ML estimates for real and hypothetical materials (not simulated directly).

Compound  Space group  Case  Method  Remark  Result
H-terminated diamond(001) covered by Lu  -  -  ML-r2SCAN  -  interface energy 1.27 J/m²
NbGa3(101)/Y2Ti2O7(100)  -  -  ML-r2SCAN+rVV10 with HSE06 band edges  this method failed a lab check  electron barrier 0.70 eV
monoclinic Bi3InSn2Se8  C2/m  S substituting for Se  ML-HSE06  further charges may be stable  transition level above valence band (+1/0) 0.01 eV
hexagonal Hf2FeGa3  P63/mmc  (10-13) surface  ML-r2SCAN  -  work function 4.08 eV
MnGeTe3 bilayer  -  -  ML-r2SCAN+rVV10  this method failed a lab check  work of separation 0.325 J/m²
CaMnHf2Se6  R3  (11-20) surface  ML-r2SCAN  -  ionization energy 5.70 eV
InxGa1−xAs (x = 0.8125)/Al0.0625Ga0.9375As0.1875Sb0.8125 heterojunction grown on GaAs(001)  -  -  ML-HSE06 with spin–orbit coupling  this method failed a lab check  hole barrier from the first layer into the second -0.65 eV
melt-quenched amorphous Mg–Si–O–N (26.5 at.% Mg, 20 at.% Si, 27.9 at.% O and 25.7 at.% N)  -  -  ML-r2SCAN with HSE06's shift  a learned potential made the glass; this method failed a lab check  estimated Tauc gap 4.35 eV
triclinic FrCs3Mg2Br2Cl6  P-1  -  ML-r2SCAN  -  hole mass 6.9 m_e
cubic La4Ge3  I-43d  (100) surface  ML-r2SCAN  -  work function 2.50 eV
orthorhombic Cr16In3GaB4C12  Pmmm  -  ML-r2SCAN  -  phonon-limited resistivity at 300 K 68 μΩ cm
GdTaO4(010) on top of InN(10-10)  -  -  ML-r2SCAN+rVV10 with HSE06 band edges  4f levels left out  valence offset (film less substrate) -2.46 eV
triclinic K3AlAs2  P-1  C substituting for As, Δμ at the growth limit of lowest defect ΔHf  ML-r2SCAN+rVV10 with HSE06 band edges  further charges may be stable  formation energy with Fermi level in mid gap 2.65 eV
rhombohedral CdCN2  R-3m  Ni substituting for Cd  ML-DD-RSH-CAM  further charges may be stable  transition level above valence band (0/-1) 3.31 eV
melt-quenched amorphous Zr–La–B–O–N (14.7 at.% Zr, 13.5 at.% La, 11.5 at.% B, 47.7 at.% O and 12.7 at.% N)  -  -  ML-r2SCAN  a learned potential made the glass  static dielectric constant 20.7
monoclinic NiGe  C2/m  (100) surface  an ML model of the study of adsorption in HSE06+D4 (starting from r2SCAN's structures)  -  adsorption energy of OH by HSE06+D4 0.02 eV
monoclinic Na2SiSe3  P21/c  (100) surface  ML-r2SCAN  -  ionization energy 4.95 eV
orthorhombic Ca2ScGaO5  Ima2  -  ML-r2SCAN  -  mean lattice thermal conductivity with one isotope of each element at 300 K by the Boltzmann equation in r2SCAN 4.0 W/(m K)
monoclinic Pd5Ag5Zn2  C2/m  (311) surface  ML-r2SCAN  -  work function 4.62 eV
melt-quenched amorphous GaGeSbSe (atomic ratio Ga:Ge:Sb:Se = 19:7:26:48)  -  -  an ML model of a learned potential  -  density 5.15 g/cm³
Cs2Na4La2PuF15  Cmc21  -  ML-r2SCAN+rVV10 and PBEsol+U  -  electronic permittivity 2.47
Pm-3m LaSn3(100) on Fm-3m CaF2(111)  -  -  ML-r2SCAN+rVV10  this method failed a lab check  work of separation 0.50 J/m²
amorphous Ti89Y11 oxide  -  -  ML-r2SCAN+rVV10  a learned potential made the glass  Young's modulus 124 GPa
Fe in Cu at 400 K  -  -  ML-r2SCAN  -  free energy of segregation to grain boundaries -0.16 eV
monoclinic Ca7Tm2HgS2O17  Pc  -  ML-r2SCAN  without LO-TO splitting  highest zone-center phonon frequency 892 cm-1
rhombohedral MgCd4S5  R3m  In substituting for Cd  ML-DD-RSH-CAM  further charges may be stable  transition level above valence band (+1/0) 3.09 eV
trigonal Al35N36H3  P3m1  N vacancy  ML-r2SCAN with HSE06 band edges  further charges may be stable  transition level above valence band (0/-1) 4.53 eV
melt-quenched amorphous Ta13.9Si13.9Sc3.8O68.4  -  -  ML-r2SCAN with HSE06's shift  a learned potential made the glass; this method failed a lab check  estimated Tauc gap 5.12 eV
MgTiGe3O9  P-6c2  (11-20) surface  ML-r2SCAN  -  surface energy 1.13 J/m2
orthorhombic BaAg2SiSe4  I222  H at an interstitial site  an ML model of the study of a defect (r2SCAN+rVV10, against HSE06's band edges)  further charges may be stable  defect's formation energy in mid-gap, under the growth that favours it 1.09 eV
La0.5Bi0.5Al0.75Sc0.25O3/KNbxSb1−xO3 (x = 0.5) heterojunction grown on SrTiO3(001)  -  -  an ML model of a dielectric-dependent hybrid with spin–orbit coupling  this method failed a lab check  hole barrier from the first layer into the second 0.87 eV
Gd8BiAl7O24  P222  -  ML-r2SCAN  -  mean electron effective mass 7.9 m_e